Machine-learning estimates for known or invented materials:

hexagonal CsSc₂Zr₅N₈ in P6̄m2, (112̄2) surface by ML-RPBE → DFT-RPBE adsorption energy E_ads of S -2.14 eV